# Values estimated by a neural network for real and hypothetical materials

1. cadmium selenide/Zn$_{0.5625}$Mg$_{0.4375}$Se$_{0.8125}$Te$_{0.1875}$ heterojunction (substrate: InP(001)): ML-HSE06 + spin-orbit coupling (remark: this method failed a lab check) CBO (Zn$_{0.5625}$Mg$_{0.4375}$Se$_{0.8125}$Te$_{0.1875}$ relative to CdSe) 1.00 eV
2. C$_{12}$H$_{34}$Cl$_2$N$_2$O$_2$ in P$\bar{1}$, No. 2: ML-r2SCAN+rVV10 electron effective mass 1.12 m₀
3. GaAs0.25Sb0.75/In0.625Ga0.375As0.75Sb0.25 on GaSb(001): ML-HSE06 + spin-orbit coupling (remark: this method failed a lab check) VBO (GaAs$_{0.25}$Sb$_{0.75}$ relative to In$_{0.625}$Ga$_{0.375}$As$_{0.75}$Sb$_{0.25}$) 0.27 eV
4. a-Ga$_{17}$Ge$_{53}$As$_{30}$ (at.%): ML-r2SCAN with HSE06's shift (remark: a learned potential made the glass; this method failed a lab check) estimated band gap energy by the Tauc method 0.64 eV